Estimated by a model fitted to DFT

Calculations on interstitial O next to interstitial O in diamond cubic Si [Fd-3m] with ML-estimated hybrid DFT (HSE06) yield a binding energy (positive if they attract) (between neutral defects) of 0.64 eV.
Calculations on Ca on Al's site next to Sr on Al's site in alpha-Al2O3 [R-3c] with estimated hybrid DFT (HSE06) yield a binding energy (positive if they attract) (between neutral defects) of 0.93 eV.
With ML-hybrid DFT (HSE06), we obtain for a nearest-neighbor N_i–Ni_i pair in baddeleyite-type HfO2 a binding energy (positive if they attract) (Fermi level at the host's own trapped hole's level) of -1.84 eV.
Calculations on a nearest-neighbor Ti_Ga–Li_i pair in beta-Ga2O3 [C2/m, monoclinic] with ML-hybrid DFT (HSE06) yield a binding energy (positive if they attract) (Ti_Ga(0) + Li_i(+1) → Ti_Ga–Li_i(+1)) of 0.03 eV.